These calculated values have been blurred a little, so none is exact

h-BN (P63/mmc), Mg on B's site next to a vacancy of B / approximate DFT-HSE06 (remark: Mg_B–v_B(0) can rearrange into a lower defect; Mg_B–v_B(0) has rearranged away from the named sites; Mg_B–v_B(-1) has rearranged away from the named sites; Mg_B–v_B can rearrange into a lower defect) / transition level ε(0/-) measured from the VBM 1.74 eV
zinc blende GaAs, B–As complex (BGa–AsGa) / approximate DFT-HSE06 / transition level ε(+/0) measured from the VBM 0.67 eV
c-Si, Sb–C complex (SbSi–CSi) / approximate DFT-HSE06 / transition level ε(+/0) measured from the VBM 0.88 eV
α-Al2O3 (R-3c), Zr–Si complex (ZrAl–SiAl) / approximate DFT-HSE06 (remark: some electrons of Si_Al–Zr_Al(-3) may be the host's own; some electrons of Si_Al–Zr_Al(-4) may be the host's own) / transition level ε(3-/4-) measured from the VBM 7.63 eV